Estimates for ideal, clean interfaces

surrogate r2SCAN+rVV10 gives trigonal SiO₂ (011̄1) with a cubic Fe (110) overlayer (remark: this method failed a lab check: work of separation) a work of separation of 1.96 J/m².